Neural-network predictions for known or invented materials

[ML-r2SCAN with HSE06 band edges] HfRh on InP(110) (remark: this method failed a lab check): n-type Schottky barrier height = 0.3 eV
[ML-DFT (r2SCAN)] MnPt₅Al₆ [P4̄3m], (3 3 1) face: r²SCAN adsorption energy of O = -1.0 eV
[ML-DFT (r2SCAN)] amorphous AuGe (atomic ratio Au:Ge = 17:83) (remark: a learned potential made the glass): energy of formation ΔEf = 0.2 eV/atom
[ML-r2SCAN+rVV10] KSbSiS4 [P21/c]: me* = 0.9 m_e
[ML-DFT (r2SCAN)] amorphous SiO₂–HfO₂ dielectric stack incorporating a layer of Ge–Na–O with cation fractions of 75% Ge and 25% Na (remark: a learned potential made the glass; this method failed a lab check; the HfO2 is largely crystalline): threshold-voltage change (ΔVTH) = -0.55 V
[ML-r2SCAN with HSE06 band edges] Cu₂ZnSnS₄ [I4̄2m], P-on-Sn substitution, under the most favorable growth conditions for the defect (remark: further charges may be stable): defect formation enthalpy with the Fermi energy at midgap = 0.9 eV
[ML-DFT (r2SCAN)] CuMg(SO4)2 [C2/m]: me* = 15 m_e
[ML-r2SCAN with HSE06 band edges] Zn₃HgS₄ [P4̄3m], missing Zn atom, under the most favorable growth conditions for the defect (remark: further charges may be stable): defect formation enthalpy with the Fermi energy at midgap = 1.5 eV
[ML-r2SCAN+rVV10] Sb₂Te₃ monolayer in contact with Mo(111): Wad (unrelaxed) = 3.2 J m-2
[ML-HSE06 + spin-orbit coupling] junction between Si₀.₄₀₆₂₅Ge₀.₅₉₃₇₅ and Ge grown on Si₀.₅Ge₀.₅(110) (remark: this method failed a lab check): VBO (Si₀.₄₀₆₂₅Ge₀.₅₉₃₇₅ relative to Ge) = -0.4 eV
[ML-HSE06 + spin-orbit coupling] In0.625Ga0.375As0.9375Sb0.0625/In0.3125Ga0.6875P on GaAs(001) (remark: this method failed a lab check): CBO (In₀.₃₁₂₅Ga₀.₆₈₇₅P relative to In₀.₆₂₅Ga₀.₃₇₅As₀.₉₃₇₅Sb₀.₀₆₂₅) = 0.7 eV
[ML-DFT (r2SCAN)] Ta₅Si₃ [P6₃/mcm], (101̄2) face: WF = 4.4 eV
[ML-hybrid DFT (HSE06)] LiLaW₂O₈ [P1̄]: predicted band-gap energy = 5.2 eV
[ML-DFT (r2SCAN)] beta-Ti, dilute Sn solute: enthalpy of solution from the pure element = -1.3 eV
[ML-DFT (r2SCAN)] FeRh3Si4 [P21/m]: αV/3 at 300 K = 9 ppm/K
[ML-HSE06 + spin-orbit coupling] junction between CdTe and Hg₀.₅₆₂₅Mg₀.₄₃₇₅Te grown on GaSb(110) (remark: this method failed a lab check): CBO (Hg₀.₅₆₂₅Mg₀.₄₃₇₅Te relative to CdTe) = -0.2 eV
[ML-DFT (r2SCAN)] Ca2ZrO4 [Pbam], (110) surface, from the bulk band edges: valence band maximum below the vacuum level = 4.3 eV
[an ML model of a dielectric-dependent hybrid + spin-orbit coupling] junction between LaYO₃ and PbHfO₃ grown on NdScO₃(001) (remark: this method failed a lab check): CBO (PbHfO₃ relative to LaYO₃) = -2.9 eV
[ML-hybrid DFT (HSE06)] Mg₃TeS₂ [Cc]: predicted band-gap energy = 3.5 eV
[ML-DFT-PBEsol] Nb4C2As [P63/mmc]: incompressibility = 238 GPa
[ML-r2SCAN with hybrid band edges] amorphous Ga0.9Ta0.1O1.6 on GaSb (remark: a learned potential made the glass; this method failed a lab check): electron barrier height = 0.4 eV
[ML-DFT (r2SCAN)] Mg₃B₂I₁₂ [P3̄]: lattice contribution to the thermal conductivity at 300 K (directional average, single isotope per element, r2SCAN + BTE) = 0.3 W/mK
[ML-r2SCAN, averaged at 300 K, over all directions] Fr₂SrGeS₄ [I4̄2m]: average hole effective mass = 2.2 m_e
[ML-DFT (r2SCAN)] α-FeSi2 on AlAs(001): interfacial energy σ = 1.9 J m-2
[ML-DFT (r2SCAN)] Ta5W4Al [P4/mmm], Al and W on each other's sites, charge: 0: energy required to interchange two atoms on nearby lattice sites = 0.1 eV
[ML-hybrid DFT (HSE06)] CuTaO₃ [R3̄c]: predicted band-gap energy = 2.0 eV
[an ML model of a learned potential] amorphous Al–Si–O–N (28.6 at.% Al, 11.7 at.% Si, 46.6 at.% O and 13.1 at.% N): density = 2.9 g/cm3
[ML-DFT (r2SCAN)] Ca₃GeO₄Cl₂ [Pnma] (remark: without LO-TO splitting): highest phonon wavenumber at q = 0 (without LO–TO splitting) = 789 cm⁻¹
[ML-r2SCAN with HSE06 band edges] SrCaO2 [I41/amd], F on O's site (remark: further charges may be stable): transition level ε(0/+) measured from the VBM = 5.0 eV
[ML-DFT (r2SCAN)] SrPtAl₆ [P4/mmm], (1 1 3) face: WF = 4.0 eV
[ML-r2SCAN with HSE06 band edges] NiSb2 on GaAs(001) (remark: this method failed a lab check): n-type Schottky barrier height = 0.8 eV
[ML-DFT (r2SCAN)] CuNiO3 [Cmcm], (130) surface: r²SCAN adsorption energy of CH₃ = -0.4 eV